compound, theory, remark, modulus of elasticity [GPa]
amorphous Cu19H15Si27W39 (2.239 g/cm3), ML-r2SCAN+rVV10, a learned potential made the glass, 176
"amorphous Al2O3-ZrO2-SiO2 (33.3 mol% ZrO2 and 33.3 mol% SiO2, balance Al2O3)", ML-r2SCAN+rVV10, a learned potential made the glass, 118
amorphous Fe61N23B16, ML-r2SCAN, a learned potential made the glass; the modulus is about 15% above a fully relaxed glass's, 172
amorphous B24Ir72W4, ML-r2SCAN, a learned potential made the glass; the modulus is about 15% above a fully relaxed glass's, 181
amorphous Ti47B43Ta10 oxide, ML-r2SCAN+rVV10, a learned potential made the glass, 81
"amorphous SnO2-ZnO-TiO2 (45 mol% ZnO and 6 mol% TiO2, balance SnO2)", ML-r2SCAN+rVV10, a learned potential made the glass, 117
amorphous Pb77Mo10Ti10Bi3 oxide, ML-r2SCAN+rVV10, a learned potential made the glass, 32.2
amorphous N6Sr11Y83 (3.176 g/cm3), ML-r2SCAN+rVV10, a learned potential made the glass, 79
amorphous Ga3Nb52S45, ML-r2SCAN+rVV10, a learned potential made the glass, 119
amorphous Nb0.79Si0.14Ta0.07O2.43, ML-r2SCAN+rVV10, a learned potential made the glass, 64
amorphous H19O6Sb75 (1.886 g/cm3), ML-r2SCAN+rVV10, a learned potential made the glass, 32.5
"amorphous In2O3-Ga2O3-ZnO-SnO2 (25 mol% ZnO, 18.8 mol% SnO2 and 16.4 mol% Ga2O3, balance In2O3)", ML-r2SCAN+rVV10, a learned potential made the glass, 110